Estimated by a model fitted to DFT

formula, functional, remark, ideal work of separation (W_sep) [J/m^2]
Fm-3m KH(100) on Pnnm CaCl2(010), ML-predicted r2SCAN+rVV10, -, 0.32
Fm-3m RbH(110) on Pnnm CaCl2(110), ML-predicted r2SCAN+rVV10, -, 0.55
orthorhombic Ta₅B₆(010)/tetragonal ZrS(001) stack, ML-predicted r2SCAN+rVV10, -, 2.6
Pm-3m HoRh(110) on P-6m2 NbN(10-10), ML-predicted r2SCAN+rVV10, -, 2.93
P63/mmc Ti2AlC(0001) on R-3m Sr2NBr(10-14), ML-predicted r2SCAN+rVV10, this method failed a lab check: work of separation, 0.92
bcc V(100)/trigonal PtS₂(0001) stack, ML-predicted r2SCAN+rVV10, this method failed a lab check: work of separation, 4.29
Fm-3m Ni(100) on F-43m BeS(110), ML-predicted r2SCAN+rVV10, this method failed a lab check: work of separation, 1.72
monoclinic ScNbO₄(010)/rhombohedral MgCN₂(011̄2) stack, ML-predicted r2SCAN+rVV10, -, 1.04
tetragonal Nb₄N₅(001)/tetragonal Zr₃GeO₈(001) stack, ML-predicted r2SCAN+rVV10, this method failed a lab check: work of separation, 1.75
cubic V₃Sn(100)/cubic YZn(110) stack, ML-predicted r2SCAN+rVV10, -, 2.74
CsCl-type NdCd(111)/hexagonal SrPd₅(112̄1) stack, ML-predicted r2SCAN+rVV10, -, 3.31
cubic GeTe(111)/hexagonal ZnO(101̄0) stack, ML-predicted r2SCAN+rVV10, -, 0.71
cubic LaNi₂(100)/tetragonal CaMoO₄(001) stack, ML-predicted r2SCAN+rVV10, this method failed a lab check: work of separation, 1.61
Fm-3m TbAs(100) on Pm-3m Fe4N(100), ML-predicted r2SCAN+rVV10, -, 2.66
I4/mmm Pt2Si(100) on Im-3m Nb(100), ML-predicted r2SCAN+rVV10, -, 4.2
rhombohedral Ni₃Se₂(101̄1)/rhombohedral Y₂C(0001) stack, ML-predicted r2SCAN+rVV10, -, 2.71
C2 Ni5Ge3(110) on P-421c Pd4S(100), ML-predicted r2SCAN+rVV10, -, 3.51
cubic NiAl(110)/tetragonal CuAl₂(101) stack, ML-predicted r2SCAN+rVV10, -, 2.97
orthorhombic Nb₅B₆(010)/orthorhombic YSi(010) stack, ML-predicted r2SCAN+rVV10, -, 2.38
tetragonal MnAl(201)/monoclinic MoO₂(100) stack, ML-predicted r2SCAN+rVV10, -, 2.08
P63/mmc Co(10-10) on Pm-3m RuAl(100), ML-predicted r2SCAN+rVV10, -, 4.41
orthorhombic Pd₃B(001)/hexagonal SrPd₅(101̄0) stack, ML-predicted r2SCAN+rVV10, -, 3.27
orthorhombic Pb₂OClF(001)/tetragonal GeO₂(101) stack, ML-predicted r2SCAN+rVV10, -, 0.96
Pnma GeSe(100) on P-3m1 MgBr2(0001), ML-predicted r2SCAN+rVV10, -, 0.23
hexagonal PdTe(101̄0)/cubic NdB₆(111) stack, ML-predicted r2SCAN+rVV10, -, 0.82
tetragonal Mo₅Si₃(101)/α-Al(111) stack, ML-predicted r2SCAN+rVV10, -, 3.38
orthorhombic BaPd(010)/cubic BaF₂(110) stack, ML-predicted r2SCAN+rVV10, this method failed a lab check: work of separation, 0.67
orthorhombic Ir₂Si(001)/NaCl-type ErAs(100) stack, ML-predicted r2SCAN+rVV10, -, 2.47
orthorhombic MoP₂(010)/cubic ScSe(100) stack, ML-predicted r2SCAN+rVV10, -, 1.41
CsCl-type NdHg(100)/orthorhombic Ge₂ON₂(110) stack, ML-predicted r2SCAN+rVV10, this method failed a lab check: work of separation, 3.32
cubic ZnSe(110)/rhombohedral AlF₃(101̄4) stack, ML-predicted r2SCAN+rVV10, -, 0.53
rhombohedral SrSn₂As₂(0001)/orthorhombic CuSbS₂(001) stack, ML-predicted r2SCAN+rVV10, this method failed a lab check: work of separation, 0.5